Approximate values from a learned model for real and hypothetical materials

With ML-r2SCAN, we obtain for tetragonal NiCu3FeMg (space group I-4m2) a permittivity at 633 nm (ε2) of 19.5.